{"formula": "SrBi2O6 (strontium bismuth oxide)", "sg": "P-31m", "xc": "ML-HSE06, on the structure from r2SCAN", "high-frequency dielectric constant (HSE06)": 3.79}
{"formula": "ordered Ga0.75In0.25N", "sg": "Pm", "xc": "ML-DFT-HSE06", "electronic dielectric constant": 5.58}
{"formula": "Sc3NiAlS7 (scandium nickel aluminum sulfide)", "sg": "P63", "xc": "ML-r2SCAN and HSE06", "electronic dielectric constant": 6.69}
{"formula": "NaCaPdH3 (sodium calcium palladium hydride)", "sg": "P63/mmc", "xc": "ML-DFT-HSE06", "electronic dielectric constant": 5.30}